Estimates from a network trained on simulations for real and hypothetical materials.

According to ML-r2SCAN+rVV10, AgGaSiSe4 (1 0 0) (I-4) has an ionization potential of 6.04 eV.
According to ML-r2SCAN meta-GGA, SrCaS2 (2 0 1) (Pmmn) has an ionization potential of 4.81 eV.
According to ML-r2SCAN+rVV10, a (10-10)-oriented surface of yttrium(III) telluride (Y2Te3) (P61) has an ionization potential of 5.30 eV.
According to ML-r2SCAN meta-GGA, RaPbF4 (1 0 0) (P4/mmm) has an ionization potential of 6.58 eV.
At the ML-r2SCAN meta-GGA level, Ga6RuO12 (0 1 -1) (P-1) shows an ionization potential of 6.86 eV.
At the ML-r2SCAN+rVV10 level, Sn2As2Te5 (0 0 1) (C2/m) shows an ionization potential of 4.68 eV.
According to ML-r2SCAN meta-GGA, the (310) surface of YGeWO5N (Pna21) has an ionization potential of 6.46 eV.
According to ML-r2SCAN+D4, the (011) surface of Sb2O2S (Pnma) has an ionization potential of 5.46 eV.
According to ML-r2SCAN meta-GGA, the (10-2) surface of Na6(AcO4)(AcO3) (P21) has an ionization potential of 2.98 eV.
At the ML-r2SCAN meta-GGA level, CaBe2Al2N4 (1 3 0) (P4/m) shows an ionization potential of 3.96 eV.
At the ML-r2SCAN meta-GGA level, Sr6Sc2Ga4O15 (1 0 1) (P2/c) shows an ionization potential of 4.90 eV.
At the ML-r2SCAN meta-GGA level, MgSi2W2O8Cl2 (0 0 1) (C2/m) shows an ionization potential of 6.13 eV.
According to ML-r2SCAN+rVV10, ThNb2O7 (1 1 0) (C2221) has an ionization potential of 7.30 eV.
At the ML-r2SCAN+rVV10 level, Li2CdGeSe4 (1 2 0) (Pmn21) shows an ionization potential of 5.83 eV.
According to ML-r2SCAN+rVV10, a (1 1 2)-oriented surface of nickel sulfate (NiSO4) (Cmcm) has an ionization potential of 7.75 eV.
According to ML-r2SCAN meta-GGA, a (1 1 2)-oriented surface of indium borate (InBO3) (Imma) has an ionization potential of 7.04 eV.
According to ML-r2SCAN meta-GGA, the (010) surface of BaLaMgTaO6 (Pc) has an ionization potential of 5.82 eV.
At the ML-r2SCAN+rVV10 level, KHoMg3CdTe6 (0 1 1) (P-1) (remark: 4f levels left out) shows an ionization potential of 5.03 eV.
According to ML-r2SCAN meta-GGA, CaTi2O5 (1 2 0) (Pbam) has an ionization potential of 6.54 eV.
At the ML-r2SCAN meta-GGA level, the (10-1) surface of YWO4Br (P-1) shows an ionization potential of 7.54 eV.
According to ML-r2SCAN+rVV10, the (001) surface of MgGa2Se4 (Pnnm) has an ionization potential of 6.08 eV.
According to ML-r2SCAN+rVV10, the (0001) surface of SrSc2Se4 (R-3m) has an ionization potential of 6.71 eV.
At the ML-r2SCAN meta-GGA level, NaAgXeO2 (0 2 1) (P21/c) shows an ionization potential of 4.66 eV.
According to ML-r2SCAN meta-GGA, the (01-12) surface of Mn3TeO6 (R-3) has an ionization potential of 4.66 eV.
At the ML-r2SCAN meta-GGA level, Rb2SiCl6 (1 0 0) (Fm-3m) shows an ionization potential of 6.22 eV.
According to ML-r2SCAN+rVV10, Rb3PdF5 (1 0 0) (P4/mbm) has an ionization potential of 5.35 eV.
According to ML-r2SCAN meta-GGA, Zn2Cu4Si3As2Se13 (0 1 1) (P-1) has an ionization potential of 5.26 eV.
According to ML-r2SCAN meta-GGA, Be3GaN3 (10-10) (P63/mmc) has an ionization potential of 4.98 eV.
According to ML-r2SCAN+rVV10, ZnRh2SiS6 (1 0 -2) (P21/c) has an ionization potential of 5.68 eV.
At the ML-r2SCAN+D4 level, Y2GeBr2 (02-21) (R-3m) shows an ionization potential of 4.29 eV.
According to ML-r2SCAN+rVV10, the (110) surface of BeSiAsP (I212121) has an ionization potential of 5.58 eV.
At the ML-r2SCAN meta-GGA level, Sr3GeO4 (1 0 0) (P21/m) shows an ionization potential of 4.04 eV.